wolframite-structured magnesium tungstate (010) with a lead(001) overlayer by ML-r2SCAN+rVV10 with HSE06 band edges -> Ec − EF at the interface 0.79 eV
wolframite-structured zinc tungstate (010) with a ruthenium aluminide (110) overlayer by ML-r2SCAN+rVV10 with HSE06 band edges -> Ec − EF at the interface 0.50 eV